# Approximate values from a learned model for possibly hypothetical materials (not first-principles results)

compound, method, remark, ε(0)
amorphous Si79Te21 oxynitride with 6% N, ML-r2SCAN, a learned potential made the glass, 5.81
glassy Sn19Ge20Se61 (at.%), ML-r2SCAN, a learned potential made the glass, 18.1
glassy (Y2O3)0.496(WO3)0.26(TiO2)0.214(Lu2O3)0.031, ML-r2SCAN, a learned potential made the glass, 19.1
amorphous Zn49S29Sn22 oxide, ML-r2SCAN, a learned potential made the glass, 10.5
glassy W21As16Se63 (at.%), ML-r2SCAN, a learned potential made the glass, 11.8
glassy (Nb2O5)0.709(BaO)0.291, ML-r2SCAN, a learned potential made the glass, 21.4
amorphous Cu68Hf28Al4 oxynitride with 5% N, ML-r2SCAN, a learned potential made the glass, 15.9
amorphous Al53Au40Ta7 oxide, ML-r2SCAN, a learned potential made the glass, 11.8
glassy Ge19Si25Se56 (at.%), ML-r2SCAN, a learned potential made the glass, 9.9
amorphous Nb59Te41 oxynitride with 48% N, ML-r2SCAN, a learned potential made the glass, 28.4
amorphous Al91Mg9 oxynitride with 56% N, ML-r2SCAN, a learned potential made the glass, 9.6
amorphous Al51Cr27Si22 oxide, ML-r2SCAN, a learned potential made the glass, 8.0